Surrogate-model predictions

At the estimated HSE level, a pair made of a phosphorus dopant on a nitrogen site and a silicon dopant on a nitrogen site in wurtzite gallium nitride shows a binding energy (positive if they attract) (P_N(0) + Si_N(+1) → P_N–Si_N(+1)) of 0.84 eV.
At the estimated HSE level, Hf on Zr's site next to interstitial Fe in monoclinic ZrO2 [P21/c] shows a binding energy (positive if they attract) (Fermi level at the conduction band's bottom) of 0.14 eV.
According to surrogate HSE, a pair made of a selenium dopant on an oxygen site and a zirconium dopant on a hafnium site in monoclinic hafnium oxide has a binding energy (positive if they attract) (Se_O(+4) + Zr_Hf(0) → Se_O–Zr_Hf(+4)) of 0.05 eV.
At the surrogate HSE level, a pair made of carbon at an interstitial site and lithium at an interstitial site in diamond-cubic germanium [Fd3̄m, no. 227] shows a binding energy (positive if they attract) (Fermi level at mid-gap) of 0.66 eV.
At the ML-predicted r²SCAN level, Si migration by the vacancy mechanism in InGaAs2 [P-4m2] (ordered zinc-blende, on As's site, paired with a vacancy of As, charge 0) shows a migration barrier of 2.38 eV.
At the surrogate r²SCAN level, vanadium migration by the interstitial mechanism in SiC [F-43m] (3C, charge 0) shows a migration barrier of 2.58 eV.
According to ML-HSE, a pair made of a carbon dopant on an oxygen site and nickel at an interstitial site in β-gallium oxide [C2/m, no. 12] has a binding energy (positive if they attract) (between neutral defects) of 1.41 eV.
According to ML-estimated HSE, a pair made of an arsenic dopant on an oxygen site and a copper dopant on an aluminum site in alpha-alumina has a binding energy (positive if they attract) (As_O(-1) + Cu_Al(-2) → As_O–Cu_Al(-3)) of -0.23 eV.
According to ML-HSE, a pair made of a carbon dopant on an arsenic site and a tungsten dopant on a gallium site in zinc-blende gallium arsenide [F4̄3m, no. 216] (remark: shallow levels aren't counted) has a transition level above valence band (0/-1) of 1.31 eV.
According to surrogate HSE, Al migration by the interstitial mechanism in SiGe [F-43m] (ordered zinc-blende, charge -1) has a migration barrier of 1.1 eV.
According to ML-predicted HSE, Zn on Mg's site next to interstitial N in MgO [Fm-3m] has a binding energy (positive if they attract) (Zn_Mg(0) + N_i(0) → Zn_Mg–N_i(0)) of 0.37 eV.
At the estimated HSE level, Pd migration by the interstitial mechanism in Si2N2O [Cmc21] (orthorhombic, charge +2) shows a migration barrier of 0.67 eV.